Predictions of a model fitted to DFT for real and hypothetical materials.

With ML-r²SCAN, we obtain for Bi4Cr3RhO12 [P-4, tetragonal] a Weiss temperature of -37 K. Calculations on Ir3AgMg4 [I4/mmm, tetragonal] with ML-r²SCAN yield an imaginary part of the interband dielectric function at 5 eV of 5.34. Calculations on Ibam Ba2ZnSb2(010) on Fm-3m Rb2PtCl6(110) with ML-r²SCAN+rVV10 with HSE06 band edges yield a ΔEc (Ba2ZnSb2 relative to Rb2PtCl6) of 0.05 eV. With ML-r²SCAN+rVV10 shifted to the HSE06 gap, we obtain for Sr6BiAs2I3 [C2/m, monoclinic] a direct absorption edge (α = 1 μm⁻¹) of 1.97 eV. With ML-r²SCAN+rVV10, we obtain for C16H12Ag2N8 [P-1, triclinic] a Pugh's ductility index (B/G) of 2.72. With ML-r²SCAN, we obtain for Sc4BeIn8Co7 [C2, monoclinic] a reflectance (λ = 550 nm) of 54.0 %. With ML-r²SCAN, we obtain for Nb6Zn3Ni10Pt5 [R-3c] a net magnetization of 0.000 Bohr magnetons per atom. With ML-r²SCAN+rVV10, we obtain for LiPSe2 [R-3m, rhombohedral] a lower limit of lattice thermal conductivity of 0.738 W m⁻¹ K⁻¹.